Read every value below as a machine-learned estimate of what the stated method would give, not as a calculation or measurement. Some random noise has been added.

Surrogate HSE total binding energy (neutral cluster relative to all its separate neutral parts, positive if bound) for the C3BV complex in diamond-cubic germanium: about 0.68 eV.
The pair binding energy (neutral pair from neutral constituents, > 0 is attractive) obtained with surrogate HSE for a Co_Si-Sn_Si pair in zinc-blende SiGe (ordered alloy) is 0.1 eV.
The table lists the surrogate HSE complex binding energy for neutral pair from neutral constituents (positive means attraction) for the Si–H complex (Si(Ge)–H(i)) in diamond-cubic Ge (Fd-3m) as 0.28 eV.
The surrogate r²SCAN result for the dopant segregation energy (best interface site relative to the semiconductor interior, negative if the interface is preferred) of substitutional Al at the buried interface of Ag₃Sn-covered Ge(001) (remark: an idealized interface) is -0.70 eV.
The surrogate r²SCAN+rVV10 result for the impurity-modified work of separation of Pb(111) in contact with CaMoO₄(112) (scheelite type) across an interface containing Cl at an areal density of 6.7 nm^-2 (remark: this method failed a lab check: a work of adhesion's change between two substrates) is 0.7 J m⁻².
The short answer is that the surrogate HSE stepwise interstitial binding energy for one W atom in an interstitial position added to a cluster of three As substituted next to a vacancy in diamond cubic Si (Fd-3m) (remark: all defects neutral) is 2.5 eV.
The surrogate HSE total neutral-cluster binding energy for a dopant-vacancy complex of composition InAl3V in diamond cubic Si (Fd-3m) is 5.1 eV.
Checked the surrogate r²SCAN segregation energy (best interface site versus semiconductor bulk, negative values favour pile-up) for the Al_i defect located at the Si(111)/Y₅Ge₃ boundary (remark: an idealized interface) and got -1.9 eV.
As for a defect pair in MoTe₂ monolayer with an extra Au atom on the monolayer next to one Nb atom adsorbed on the sheet (remark: all defects neutral), the defect-defect binding energy with surrogate HSE comes out at about 2.1 eV.
The entry for the complex formed by a substitutional Na dopant and a substitutional Ge dopant in diamond cubic Si records the surrogate HSE binding energy for neutral pair from neutral constituents (isolated defects minus complex) as 0.52 eV.
System: N occupying one Si site at the SiGe₃(001) face beneath a layer of a-Dy₀.₆Hf₀.₄O₁.₇ (remark: an idealized interface; a learned potential made the glass); functional: surrogate r²SCAN; segregation energy per atom (most stable interface position minus a position inside the semiconductor): about -3.0 eV.
For a system consisting of a defect pair of an arsenic-for-antimony substitution and an interstitial iron atom in gallium antimonide (GaSb), the surrogate HSE binding energy (neutral defects, energy released on pairing) is about 0.20 eV.
